Machine-learning estimates, not calculations

At the ML-predicted r2SCAN level, Pd migration by the interstitial mechanism in ZrO2 (space group P42/nmc) (tetragonal, charge +2) shows a migration barrier of 2.08 eV.
According to ML-predicted r2SCAN, the N_Si-V_Si pair in charge state -2 in 3C-SiC has a hopping barrier for long-range diffusion of 5.16 eV.